Estimates, from a fitted model

For each compound: ML-estimated Debye temperature θ_D [kelvin]; ML-estimated formation enthalpy [eV/atom]; ML-estimated thermal conductivity λ [W m⁻¹ K⁻¹]; ML-estimated volume per atom V₀ [Å³]; ML-estimated highest zone-centre phonon frequency [meV]
Gd-Zr compound GdZr2, 232, -0.09, 10.4, 26.0, 20.8
NaBi2, 123, -0.24, 22.8, 31.0, 15.6
P-62m PrGePd, 251, -1.0, 5.9, 20.9, 25.4
Pd2Rh, 348, 0.04, 84, 14.39, 27.2
Ti4.8Zr0.2Te4 (titanium zirconium telluride) (I4/m, No. 87), 246, -0.8, 1.73, 21.6, 34.1
Li-Bi-Ag compound LiBiAg (P63mc, No. 186), 168, -0.25, 30.6, 21.7, 30.7
Mo4Ga20.4S0.6 (molybdenum gallium sulfide), 270, -0.17, 4.54, 17.86, 41.2
iodine trifluoride, 174, -1.3, 1.14, 17.30, 74.5